These calculated values have been blurred a little, so none is exact

[approximate HSE06] α-Al2O3, substitutional Zr on the Al sublattice beside substitutional Ge on the Al sublattice: complex binding energy, Ge_Al(-1) + Zr_Al(0) → Ge_Al–Zr_Al(-1) = 1.3 eV
[approximate HSE06] Si2N2O (space group Cmc21), complex of P replacing a Si atom and P in place of one Si atom: binding energy evaluated at the valence band's top = -0.88 eV
[approximate HSE06] wurtzite ZnO (space group P63mc), nearest-neighbor pair of a Zn atom at an interstitial site and Mg on the Zn site (remark: Mg_Zn–Zn_i(+2) has rearranged away from the named sites): pair binding energy for a Fermi level at the conduction band's bottom = 0.02 eV
[approximate HSE06] 4H-SiC, empty Si lattice site immediately neighbouring a single F atom replacing C (remark: v_Si can rearrange into a lower defect): fixed-charge binding energy for F_C(+1) + v_Si(-1) → F_C–v_Si(0) = 4.09 eV